According to ML-r2SCAN, tetragonal Au2CsNi4Se4Sr2Te2 (space group I4/mmm) has an electron-phonon resistivity at 300 K of 70 micro-ohm cm.
According to ML-r2SCAN, hexagonal HfTi5 (space group P-62m) has a bulk elastic modulus of 114 GPa.
At the ML-r2SCAN with HSE06 band edges level, the Ag3Sb/BP(110) interface (remark: this method failed a lab check) shows an electron injection barrier of 1.34 eV.
According to ML-r2SCAN with HSE06's shift, amorphous Sb79Si13Sn8 oxide (remark: a learned potential made the glass; this method failed a lab check) has a predicted Tauc gap of 3.08 eV.
At the ML-r2SCAN level, tetragonal calcium peroxide (space group I4/mmm) (remark: without LO-TO splitting) shows a highest phonon wavenumber at q = 0 (without LO–TO splitting) of 929 cm-1.
At the ML-r2SCAN level, tetragonal GeRb2S4Zn (space group I-42m) shows a ΔH_f of -1.05 eV/atom.
According to ML-r2SCAN+rVV10 with HSE06 band edges, 1L ZrS2 in contact with Re(0001) (remark: this method failed a lab check) has an electron injection barrier of 0.44 eV.
At the ML-r2SCAN+rVV10 level, ScSn3Sb4 (space group Pnma) shows a shear modulus G of 23.4 GPa.